Estimates, from a fitted model

# ML-estimated energy gap [electron volts]; ML-estimated enthalpy of formation [eV/atom]; ML-estimated bulk modulus B [GPa]; ML-estimated total thermal conductivity [W/mK]
Hf0.06Zr0.94SSe: 1.34 -1.7 37 5.3
As0.66P0.34: 0.29 -0.02 33 8.8
Pb2.5Sn0.5O4: 2.53 -1.3 47 1.18
Mg1.3Ti0.7N2: 2.26 -1.3 140 6.8
Li2.25Na0.75ZnB5O10: 4.20 -2.5 50 2.56
Bi1.1Sb0.9Te3: 0.15 -0.14 38 1.23
Li3PAu6Se8O23: 3.06 -1.0 36 1.22
Sc1.8Cr0.2S3: 1.61 -2.0 73 2.38
Sr0.9Ba0.1Cu2O2: 3.25 -1.6 79 1.31
CaAl1.8Ga0.2Se4: 3.63 -1.4 38 1.29
GaP0.8As0.2Se4: 2.22 -0.40 25 1.52
Ge0.2Te0.28Pb0.72Se0.8: 0.44 -0.42 35 0.470
Bi5Ag3K2I14Br6: 1.87 -0.63 16 0.214
CuGeS3: 2.04 -0.41 34 2.41
Ca0.1724Ba1.5516H2.447Cl: 3.38 -1.3 32 1.64
Al0.99Ga0.01V4S8: 0.30 -1.1 110 2.28
In2HfS5: 1.59 -1.1 64 1.41
Cs0.75H4MoNaO6Rb0.25: 4.28 -1.6 23 0.99
FeBr0.02I1.98: 4.89 -0.41 19 1.39
EuLiS2: 1.80 -1.9 53 2.75
NiCl1.9Br0.1: 3.35 -1.0 25 3.09
H3NaO6Te2: 4.17 -1.2 29 1.24
CuFe0.91Mn0.09O2: 1.28 -1.3 150 5.7
ordered NaIn0.5Ga0.5Te2: 1.38 -0.70 22 0.72